Surrogate-model predictions

YPt<sub>2</sub>(110) (Fd-3m)/MoP(10-11) (P-6m2) interface | ML-estimated r2SCAN+rVV10 | work of separation 3.21 J/m²
ScGe<sub>2</sub>(010) (Cmcm)/MgCN<sub>2</sub>(01-12) (R-3m) interface | ML-estimated r2SCAN+rVV10 (remark: this method failed a lab check: work of separation) | work of separation 0.94 J/m²
KCl(001)/Al(111) interface | ML-estimated r2SCAN+rVV10 (remark: this method failed a lab check: a work of adhesion's change between two substrates) | work of separation 0.28 J/m²
ScSi(010) (Cmcm)/BiCuS<sub>2</sub>(100) (Pnma) interface | ML-estimated r2SCAN+rVV10 (remark: this method failed a lab check: work of separation) | work of separation 2.03 J/m²